Machine-learning estimates for possibly hypothetical materials.

YRh2AlGe (Imm2) by ML-r2SCAN → volume per atom 17.6 Å^3/atom
BaCuSn2Mo (I4mm) by ML-r2SCAN → interband part of Im ε(ω) at a photon energy of 1 eV 22.8
As3AlN4 (Pmn21), neutral Va_N by ML-r2SCAN → M_tot(with vacancy) − M_tot(pristine) 0.950 Bohr magnetons
LaAu2Ta (Fm-3m) by ML-r2SCAN → calculated density 13.7 g cm⁻³